Estimated by a model fitted to DFT

- film of ZrSi2(021) (Cmcm) on IrGe(101) (Pnma): ML-r2SCAN+rVV10 work per unit area to separate the interface into two free surfaces 3.34 J m⁻²